Surrogate-model predictions

{"compound": "bulk hexagonal BN", "system": "nearest-neighbour configuration of one Zr atom in place of a host B atom and Zr on the B sublattice", "method": "ML-estimated HSE06", "binding energy at E_F = the valence band's top [eV]": -0.3}
{"compound": "monoclinic HfO2", "system": "S substituting for O adjacent to an extra K atom between lattice sites", "method": "ML-predicted HSE06", "remark": "shallow levels aren't counted", "(+1/0) level measured from the valence band maximum [eV]": 5.34}
{"compound": "fcc Au", "system": "F on interstitial sites", "method": "estimated r2SCAN", "hopping barrier for long-range diffusion [eV]": 0.3}
{"compound": "A-La2O3", "system": "lutetium substituting for lanthanum paired with yttrium substituting for lanthanum", "method": "estimated HSE06", "remark": "shallow levels aren't counted", "E(+1/0) − E_VBM [eV]": 0.51}
{"compound": "zinc-blende GaAs", "system": "Si_As-W_Ga pair", "method": "estimated HSE06", "remark": "shallow levels aren't counted", "transition level above valence band (+1/0) [eV]": 0.75}
{"compound": "β-Ga2O3", "system": "F at an interstitial site adjacent to Mg at a site normally held by Ga", "method": "surrogate HSE06", "remark": "shallow levels aren't counted", "position of the -1/-2 level above the VBM [eV]": 1.87}
{"compound": "zinc-blende ZnSe", "space_group": "F-43m", "system": "nearest-neighbor pair of a Ni atom at an interstitial site and an extra, interstitial Ni atom", "method": "ML-HSE06", "equilibrium binding energy at the valence band's top [eV]": -1.03}
{"compound": "diamond-cubic Ge", "space_group": "Fd-3m", "system": "substitutional Br on the Ge sublattice next to a Ni_i interstitial", "method": "ML-predicted HSE06", "remark": "shallow levels aren't counted", "location of ε(+1/0) above the valence band edge [eV]": 0.56}
{"compound": "tetragonal SrTiO3", "system": "Na replacing a Sr atom beside Ba in place of one Sr atom", "method": "ML-predicted HSE06", "binding energy when E_F lies at the conduction band's bottom [eV]": -0.17}
{"compound": "wurtzite GaN", "system": "complex of Mn replacing a Ga atom and interstitial C", "method": "ML-estimated HSE06", "binding energy of the 0 complex [eV]": 1.58}
{"compound": "hafnon, HfSiO4", "system": "W on Si's site next to Zn on Hf's site", "method": "ML-predicted HSE06", "binding energy (positive if they attract) (W_Si(-1) + Zn_Hf(-2) → W_Si–Zn_Hf(-3)) [eV]": -0.22}
{"compound": "4H-SiC", "system": "Mn_i interstitial beside O in place of one C atom", "method": "estimated HSE06", "binding energy (positive if they attract) (Fermi level at the valence band's top) [eV]": -1.99}